Estimates from a network trained on simulations (not simulated directly)

| Crystal | Symmetry | Theory | Electron effective mass [m_e] |
|---|---|---|---|
| KErS2 | #166 | ML-r2SCAN+rVV10 | 0.53 |
| RaPdCl6 | #166 | ML-r2SCAN+rVV10 | 0.75 |
| C3H10BF4N | #11 | ML-r2SCAN+rVV10 | 0.97 |
| Nd2SiBr2 | #164 | ML-r2SCAN+rVV10 | 0.33 |
| BeInAlSiAs4 | #76 | ML-r2SCAN+rVV10 | 0.40 |
| KTlCu2Br4 | #23 | ML-r2SCAN+rVV10 | 1.10 |
| CsLiZrCl6 | #163 | ML-r2SCAN+rVV10 | 15.0 |
| RaSnV2Cl8 | #147 | ML-r2SCAN meta-GGA | 5.8 |